{"formula": "Sm4Dy8RuSe9", "sg": "P-1, triclinic", "xc": "ML-HSE06", "remark": "4f levels left out", "predicted E_gap [eV]": 0.00}
{"formula": "AcBaPN", "sg": "P4/nmm, tetragonal", "xc": "ML-HSE06", "predicted E_gap [eV]": 0.00}
{"formula": "CaSnSe2", "sg": "P-1, triclinic", "xc": "ML-G0W0 with spin-orbit coupling", "predicted E_gap [eV]": 1.26}
{"formula": "ZnSn3S4", "sg": "Fm-3m, cubic", "xc": "ML-HSE06", "predicted E_gap [eV]": 0.00}
{"formula": "Zn3In6Ir2N3F23", "sg": "Pmn21", "xc": "ML-HSE06", "predicted E_gap [eV]": 1.97}
{"formula": "CuScSe2", "sg": "R3m, rhombohedral", "xc": "ML-HSE06", "predicted E_gap [eV]": 1.33}
{"formula": "AgAuMgSnS4", "sg": "I-4", "xc": "ML-HSE06", "predicted E_gap [eV]": 1.42}
{"formula": "SrAl6Si2", "sg": "C2/m, monoclinic", "xc": "ML-HSE06", "predicted E_gap [eV]": 0.00}